Estimates, from a fitted model

Columns: ML-estimated Debye temperature Θ_D [K]; ML-estimated thermal conductivity k [W/(cm K)]; ML-estimated melting temperature T_m [kelvin]
Pd7Cd4Ga6 266 0.468 1095
CaBa3Ru4O12 384 0.0158 1658
Ag2Al2Nd 283 0.315 1362
Sr3FeCu15Ni5 297 0.384 1152
Co0.1Fe0.9S4Sb2 241 0.0137 913
HgFe3N 335 0.080 1256
Pt2Ta2CaO6 324 0.0223 1792
PbPd2Ca 181 0.266 1360
LuZn0.92Cu0.08 [Pm-3m] 243 0.216 1275
tellurium dichloride (TeCl2) 148 0.0122 481
SbPd7 240 0.212 1439
ScNi2Cd 317 0.50 1399
PtCuY 234 0.317 1527
Mn2.58Zn0.08Rh5B2 357 0.141 1666
ScPAu 291 0.0350 1649
Cr1.8Fe0.2As 359 0.0283 1457
OCl 151 0.0228 157
Cu3YCs2Se6 182 0.0089 1109
Mn2.66Ir4.6Gd0.4B2 334 0.074 1890
BiTeSi 152 0.0211 817
ErSi4B18N [C2/m] 861 0.148 1976
Pd7Er4P6 278 0.160 1750
cubic Al16V7Sc6 [No. 225] 552 0.201 1711
MoFe2Ti 450 0.191 1786